Estimated by a model fitted to DFT

Calculations on an antifluorite Ir₂P(111)/orthorhombic AgCuS(001) junction with ML-estimated r2SCAN+rVV10 (remark: this method failed a lab check: work of separation) yield a W_sep of 2.4 J m-2.
With ML-estimated r2SCAN+rVV10, we obtain for a C15 YPt₂(111)/cubic InSb(111)B junction (remark: this method failed a lab check: work of separation) a W_sep of 2.4 J m-2.